A machine-learned model estimated all of the following values to approximate the stated functional; they are not calculations or measurements. Some random noise has been added.

Property: E<sub>b</sub> for neutral pair from neutral constituents (positive = bound); system: interstitial Ag next to interstitial Co (Ag<sub>i</sub>–Co<sub>i</sub>) in c-BN; estimated HSE value: 2.28 eV.
The defect-pair binding energy (all species neutral, positive for attraction) that estimated HSE assigns to Cu at a site normally held by Mo and an adsorbed Co atom on neighbouring sites in ML MoS2 is about 3.5 eV.
Result for Zr on Ga's site next to interstitial Hf in β-Ga2O3 (C2/m), estimated HSE level, binding energy (positive if they attract) (between neutral defects): about -1.2 eV.
As for Ta on Be's site next to Ta on Be's site in wurtzite BeO (P63mc), the E$_{bind}$ (energy cost of separating the pair) for neutral defects with estimated HSE comes out at 0.33 eV.
Estimated HSE | a complex of a Hf atom occupying a Ge lattice site and the H interstitial in rutile GeO2 (P4_2/mnm, tetragonal) | complex binding energy for neutral defects (energy released on pairing) | 0.80 eV
Estimated binding energy E$_{b}$ for neutral pair from neutral constituents (isolated defects minus complex) for the Si$_\text{Se}$–Bi$_\text{Se}$ complex in 2H-tungsten(IV) selenide (P6$_{3}$/mmc, no. 194) (estimated HSE): about 0.1 eV.
Entry for Mg on Ge's site next to interstitial F in alpha-quartz GeO2 (P3121): estimated HSE binding energy of the complex (positive = bound) for neutral defects = about 2.2 eV.
For a system consisting of the Mg–Se complex (MgB–SeN) in hexagonal BN, the estimated HSE binding energy (positive if they attract) (between neutral defects) is 6.3 eV.
For a Na substitutional on Hf paired with a Pd interstitial defect in hafnium oxide (Pca2₁, #29), estimated HSE gives the E_bind (neutral defects, positive means attraction) as 6.1 eV.
Density functional theory with estimated HSE puts the binding energy (positive if they attract) (between neutral defects) for a pair made of interstitial tantalum and interstitial lithium in beta-Ga<sub>2</sub>O<sub>3</sub> (C2/m, no. 12) at -0.2 eV.
Using estimated HSE, we find that the binding energy (positive if they attract) (between neutral defects) for the V_O–Pd_i pair in C-type Y2O3 is about 3.43 eV.
For Bi at a site normally held by Mo as a nearest neighbour of the vanadium-on-Te substitution in ML MoTe2, the estimated HSE pair binding energy (energy of the isolated neutral defects minus that of the neutral pair) is 2.3 eV.
